- bilayer SnNbGeH3O3: ML-r²SCAN+rVV10 (remark: this method failed a lab check) work of adhesion 0.367 J m⁻²
- BL ZrSCl: ML-r²SCAN+rVV10 (remark: this method failed a lab check) work of adhesion 0.251 J m⁻²